{"formula": "CoAl15Sn16Sb16S16", "sg": "P1", "xc": "ML-r²SCAN+rVV10", "saturation magnetisation μ_0M_s [T]": 0.004}
{"formula": "TiTeSe₄", "sg": "C2/m, No. 12", "xc": "ML-r²SCAN+rVV10", "density ρ [g/cm³]": 5.37}
{"formula": "Sc₁₅Ga₄Ag₄Pt", "sg": "P4/mmm, No. 123", "xc": "ML-r2SCAN", "ħω_p (max) [eV]": 1.89}
{"formula": "Tb₂Rh₃Ge₅", "sg": "Ibam, No. 72", "xc": "ML-r2SCAN", "vl [km s⁻¹]": 4.65}
{"formula": "Cr2Cu", "sg": "Fmmm", "xc": "ML-r2SCAN", "vl [km s⁻¹]": 5.53}
{"formula": "Ni₃Al₂P", "sg": "Cmmm, No. 65", "xc": "ML-r2SCAN", "spectral width of the hyperbolic regime [eV]": 0.000}
{"formula": "La₄CSnTl", "sg": "Cmcm, No. 63", "xc": "ML-r²SCAN+rVV10", "E_form (SOC) [eV per atom]": -0.56}
{"formula": "O₁₇H₁₄CuN₃S", "sg": "P-1, No. 2", "xc": "ML-r²SCAN+rVV10", "predicted band-gap deformation potential dE_g/d ln V [eV]": 0.45}